# Surrogate-model predictions for real and hypothetical materials

- InxAl1−xAs (x = 0.5)/AlAs1−xSbx (x = 0.875) heterojunction grown on GaAs0.625Sb0.375(001): ML-HSE06 + SOC predicted first layer's gap 1.47 eV
- monoclinic Mg2Si2AsP3 in C2, #5, vanadium dopant on a Mg site: ML-hybrid DFT (HSE06) (remark: further charges may be stable) transition level below conduction band (+1/0) 1.09 eV
- hexagonal Ni4YCaGe2 in P-6m2, #187: ML-DFT (r2SCAN) reflectance (650 nm) 53.5 %
- monoclinic CrAuP2Se6 in C2, #5: ML-r²SCAN+rVV10 lead of parallel spins over the best other order -3 meV per magnetic atom